# Neural-network predictions (not calculations)

When antisite Te on the Zn sublattice (Te$_{\mathrm{Zn}}$) in MgZnTe$_{2}$ [R3m, rhombohedral] is calculated with ML-HSE06 (remark: further charges may be stable), the transition level above valence band (0/-1) is 1.55 eV.

When Mg replacing B (Mg$_{\mathrm{B}}$) in BN [P6$_{3}$/mmc, hexagonal] is calculated with ML-r2SCAN (remark: further charges may be stable), the transition level above valence band (0/-1) is 1.64 eV.

We ran ML-r2SCAN with HSE06 band edges on Ge on Mg's site in RbMgF3 [P63/mmc] (remark: further charges may be stable) and found that its transition level above valence band (0/-1) is 8.18 eV.

When Nb replacing Sn (Nb$_{\mathrm{Sn}}$) in SnIr$_{2}$O$_{6}$ [C2/c, monoclinic] is calculated with ML-DD-RSH-CAM (remark: further charges may be stable), the transition level above valence band (0/-1) is 1.58 eV.

When Cl on O's site in CaZn(CO3)2 [R-3] is calculated with ML-r2SCAN with HSE06 band edges (remark: further charges may be stable), the transition level above valence band (0/-1) is 4.11 eV.

When Ga on Zr's site in ZrO2 [P21/c] is calculated with ML-HSE06 (remark: further charges may be stable), the transition level above valence band (0/-1) is 0.78 eV.

When antisite S on the Ag sublattice (S$_{\mathrm{Ag}}$) in SrGdAgS$_{3}$ [C2/m, monoclinic] is calculated with ML-r2SCAN with HSE06 band edges (remark: further charges may be stable), the transition level above valence band (0/-1) is 0.48 eV.

We ran ML-r2SCAN with HSE06 band edges on antisite P on the Ga sublattice (P$_{\mathrm{Ga}}$) in GaAl$_{7}$P$_{8}$ [Cm, monoclinic] (remark: further charges may be stable) and found that its transition level above valence band (0/-1) is 2.24 eV.

When Sr replacing Rb (Sr$_{\mathrm{Rb}}$) in Rb$_{12}$Cr$_{3}$InH$_{20}$ [P1, triclinic] is calculated with ML-DD-RSH-CAM (remark: further charges may be stable), the transition level above valence band (0/-1) is 3.55 eV.

When Se on O's site in CuScO2 [P63/mmc] is calculated with ML-r2SCAN with HSE06 band edges (remark: further charges may be stable), the transition level above valence band (0/-1) is 3.19 eV.

When antisite La on the N sublattice (La$_{\mathrm{N}}$) in Mg$_{3}$LaN$_{3}$ [P6$_{3}$/mmc, hexagonal] is calculated with ML-HSE06 (remark: further charges may be stable), the transition level above valence band (0/-1) is 2.17 eV.

When Mg replacing Ga (Mg$_{\mathrm{Ga}}$) in luzonite-type InGa$_{3}$As$_{4}$ is calculated with ML-r2SCAN+rVV10 with HSE06 band edges (remark: further charges may be stable), the transition level above valence band (0/-1) is 0.02 eV.